# Neural-network predictions for known or invented materials

- Sr3BiN (110) (Pm-3m)/HgCdS2 (112) (P-4m2) [zincblende (110)]: ML-r2SCAN+rVV10 (remark: this method failed a lab check) interfacial work of separation 1.15 J m-2
- CsICl2 (01-12) (R-3m)/TiO2 (110) (P4_2/mnm): ML-r2SCAN+rVV10 (remark: this method failed a lab check) interfacial work of separation 0.35 J m-2
- CdGeAs2 (110) (I-42d)/MoS2 (0001) (P6_3/mmc): ML-r2SCAN+rVV10 (remark: this method failed a lab check) interfacial work of separation 0.25 J m-2
- Sn (110) (I4_1/amd)/MoTe2 (0001) (P6_3/mmc), coincidence cell 2: ML-r2SCAN+rVV10 (remark: this method failed a lab check) interfacial work of separation 0.37 J m-2
- Pt (100) (Fm-3m)/PbSe (100) (Fm-3m): ML-r2SCAN+rVV10 (remark: this method failed a lab check) interfacial work of separation 2.08 J m-2
- I4/mmm In(101) on P4/mmm PdHg(110): ML-r2SCAN+rVV10 (remark: this method failed a lab check) interfacial work of separation 1.74 J m-2
- Au (100) (Fm-3m)/CoSn (20-21) (P6/mmm), coincidence cell 4: ML-r2SCAN+rVV10 (remark: this method failed a lab check) interfacial work of separation 2.51 J m-2
- Mo5Si3 (101) (I4/mcm)/Rh2P (110) (Fm-3m): ML-r2SCAN+rVV10 (remark: this method failed a lab check) interfacial work of separation 4.03 J m-2